# Output of a DFT surrogate for real and hypothetical materials (not first-principles results)

Q: What does ML-DFT-r2SCAN give for Ga and Mg on each other's sites in MgIn4Ga4Ni3O16 (space group Pmm2) (charge: 0)?
A: The E_f (close antisite pair) is -0.09 eV.

Task: estimate the ML-DFT-r2SCAN result for MgH4C4O6 (space group I222).
Answer: B0 53 GPa

Q: What does ML-DFT-HSE06 give for As2SiTe4(121) (space group P42/m) (from the bulk band edges)?
A: The E_vac − E_VBM is 5.30 eV.

Task: estimate the ML-r²SCAN+rVV10 with HSE06 band edges result for the CuPd(110)–WO3(001) (monoclinic tungsten trioxide structure) interface.
Answer: n-type barrier height 0.31 eV